RhGa/CdSe(000-1) by ML-r2SCAN with HSE06 band edges (remark: this method failed a lab check) → Schottky barrier Φ_n 0.1 eV
TiGe2/GaN(10-10) by ML-r2SCAN with HSE06 band edges (remark: this method failed a lab check) → Schottky barrier Φ_n 0.5 eV
PdSi/6H-SiC(000-1) by ML-r2SCAN with HSE06 band edges (remark: this method failed a lab check) → Schottky barrier Φ_n 1.5 eV
LaZn/InP(100) by ML-r2SCAN with HSE06 band edges (remark: this method failed a lab check) → Schottky barrier Φ_n 0.0 eV